Neural-network predictions for real and hypothetical materials (not first-principles results).

When In-site Sn in ZnIn2O4 [No. 227] is calculated with ML-HSE06 (remark: further charges may be stable), the donor level (+/0) above Ev is 2.92 eV. We ran ML-HSE06 on H vacancy in C9H3N3 [P21] (remark: further charges may be stable) and found that its donor level (+/0) above Ev is 1.01 eV. When Hf-site Li in Ca4HfO6 [No. 167] is calculated with ML-HSE06 (remark: further charges may be stable), the donor level (+/0) above Ev is 0.86 eV. When F on O's site in MgGe2O5 [P-1] is calculated with ML-r2SCAN with HSE06 band edges (remark: further charges may be stable), the donor level (+/0) above Ev is 4.44 eV. We ran ML-HSE06 on Cd-site Dy in Cu2CdSnS4 [No. 121] (remark: further charges may be stable; 4f levels left out) and found that its donor level (+/0) above Ev is 1.07 eV. When Sn-site Sb in SnO [No. 62] is calculated with ML-r2SCAN+rVV10 with HSE06 band edges (remark: further charges may be stable), the donor level (+/0) above Ev is 1.48 eV. We ran ML-r2SCAN with HSE06 band edges on F-site S in SrMnAu4F16 [No. 1] (remark: further charges may be stable) and found that its donor level (+/0) above Ev is 1.20 eV. When a Sc interstitial in NbO(AsO4) [No. 85] is calculated with ML-HSE06 (remark: further charges may be stable), the donor level (+/0) above Ev is 4.07 eV. We ran ML-HSE06 on the Cl vacancy in ordered SrBr0.5Cl1.5 [No. 166] (remark: further charges may be stable) and found that its donor level (+/0) above Ev is 4.72 eV. When a H interstitial in Ba3MgGe2O8 [No. 147] is calculated with ML-HSE06 (remark: further charges may be stable), the donor level (+/0) above Ev is 4.25 eV. We ran ML-HSE06 on Te-site Cl in ordered AgInTe0.5Se1.5 [No. 5] (remark: further charges may be stable) and found that its donor level (+/0) above Ev is 0.94 eV. When Mg on Pr's site in PrBO3 [Pnma] is calculated with ML-r2SCAN with HSE06 band edges (remark: further charges may be stable; 4f levels left out), the donor level (+/0) above Ev is 0.79 eV. When a Li interstitial in ReO3-type ScF3 is calculated with ML-DD-RSH-CAM (remark: further charges may be stable), the donor level (+/0) above Ev is 8.97 eV. We ran ML-HSE06 on As-site Au in BaSr2As2 [No. 164] (remark: further charges may be stable) and found that its donor level (+/0) above Ev is 0.61 eV. We ran ML-HSE06 on the I vacancy in SnNI [No. 59] (remark: further charges may be stable) and found that its donor level (+/0) above Ev is 1.22 eV. When H on Se's site in SrLaAsSe [R3m] is calculated with ML-r2SCAN+rVV10 with HSE06 band edges (remark: further charges may be stable), the donor level (+/0) above Ev is 1.07 eV. We ran ML-HSE06 on Mg on Cu's site in CuScO2 [P63/mmc] (remark: further charges may be stable) and found that its donor level (+/0) above Ev is 2.60 eV. When Zn-site vanadium in spinel ZnSc2S4 is calculated with ML-HSE06 (remark: further charges may be stable), the donor level (+/0) above Ev is 1.19 eV. We ran ML-HSE06 on Dy on Ac's site in AcCl3 [P63/m] (remark: further charges may be stable; 4f levels left out) and found that its donor level (+/0) above Ev is 0.85 eV. We ran ML-r2SCAN with HSE06 band edges on N-site S in wurtzite-derived Zn3WN4 (remark: further charges may be stable) and found that its donor level (+/0) above Ev is 3.03 eV. We ran ML-HSE06 on a Zn interstitial in Zn3BeO4 [No. 215] (remark: further charges may be stable) and found that its donor level (+/0) above Ev is 3.39 eV. We ran ML-HSE06 on a Mg interstitial in Mg2SiO4 [No. 129] (remark: further charges may be stable) and found that its donor level (+/0) above Ev is 6.27 eV. We ran ML-HSE06 on H vacancy in AgB4H35C30N8 [C2/c] (remark: further charges may be stable) and found that its donor level (+/0) above Ev is 0.25 eV. We ran ML-HSE06 on a Pt interstitial in Cs2PtS2 [No. 71] (remark: further charges may be stable) and found that its donor level (+/0) above Ev is 0.70 eV.